# ML estimates

formula; symmetry; method; colour CIELAB (L*)
Ir2FeGe; F-43m; ML-r²SCAN; 78.6